Estimates, from a fitted model

For each compound: ML-estimated lattice constant a [ångströms]; ML-estimated enthalpy of formation [eV/atom]
Zn0.86Ba0.14S (P63mc): 5.577, -1.22
Sr<sub>2</sub>ITaO<sub>6</sub> (#87): 6.50, -2.66
Eu<sub>3</sub>BTeO<sub>9</sub> (#173): 8.58, -2.81
Pb<sub>0.25</sub>Ti<sub>0.75</sub>O<sub>0.961</sub> (#225): 5.077, -2.57
Ce<sub>2</sub>CdIr<sub>2</sub> (#127): 8.14, -0.68
Rh<sub>0.95</sub>W<sub>0.05</sub> (#194): 4.780, -0.02
NdCoSb<sub>2</sub> (#129): 4.255, -0.73
Nd<sub>3</sub>InBi<sub>5</sub> (#193): 9.53, -0.81
ZrTiSi (#129): 4.019, -0.84
NaCaCu<sub>2</sub>F<sub>7</sub> (#227): 8.46, -2.74
GaAgPd (P63/mmc): 4.407, -0.39
VPbS<sub>2</sub> (#225): 3.917, -0.85
V0.7Sn0.3Se2 (P-3m1): 3.529, -0.62
ScK<sub>2</sub>H<sub>2</sub> (#191): 5.288, -0.26
Zn<sub>0.2</sub>Fe<sub>0.8</sub>Ga<sub>2</sub>O<sub>4</sub> (#227): 8.12, -2.07
Nd<sub>3</sub>Bi<sub>5</sub>Rh (#193): 9.34, -0.84